Estimated by a model fitted to DFT

* Pnma HfSi(210) on Fm-3m Au(111): estimated r2SCAN+rVV10 work of separation 2.51 J/m²
* Pm-3m LaPb3(100) deposited on Fm-3m NiSi2(110): estimated r2SCAN+rVV10 work of separation 1.76 J/m²
* I4/mmm In(101) deposited on Pbcn CaNb2O6(010): estimated r2SCAN+rVV10 (remark: this method failed a lab check: work of separation) work of separation 0.51 J/m²
* P-3m1 HfTe2(0001) on P-3m1 Ag2F(10-10): estimated r2SCAN+rVV10 work of separation 0.66 J/m²
* Im-3m Ta(110) deposited on P6/mmm YGa2(11-20): estimated r2SCAN+rVV10 work of separation 3.42 J/m²
* TiN(001) in contact with B-type pentoxide-type Nb2O5(100): estimated r2SCAN+rVV10 (remark: this method failed a lab check: a work of adhesion's change between two substrates) work of separation 1.58 J/m²
* R-3m RbLaO2(10-14) on Pm-3m Na3OCl(110): estimated r2SCAN+rVV10 work of separation 0.76 J/m²
* Fm-3m LaP(100) deposited on Fm-3m HoN(100): estimated r2SCAN+rVV10 work of separation 0.83 J/m²